Crystal; Space group; Functional; Permittivity at 633 nm (ε1)
Mg3GeGa; Pm-3m; ML-r²SCAN; -4.8
Sc12In5Si5B5W8; Cmcm; ML-r²SCAN; 5.4
IrPdAu; P21/m; ML-r²SCAN; -17.9
Cd2Ni2Ge3; C2/m; ML-r²SCAN; -4.9
ordered SrAg2Al1.5Ga0.5; P-4m2; ML-r²SCAN; -15.1
LaCo5P3; Cmcm; ML-r²SCAN; 1.2
Ti2NbZn; P4/mmm; ML-r²SCAN; 1.0
Ca2AgCu2; C2/m; ML-r²SCAN; -9.8
Rh2ZrZn; P63/mmc; ML-r²SCAN; 2.6
Y3MnGa3Sn2; P-62m; ML-r²SCAN; 5.5
BaCa3Ga; Cmcm; ML-r²SCAN; -6.5
Zr2Rh3GaGe4; P2/m; ML-r²SCAN; 4.6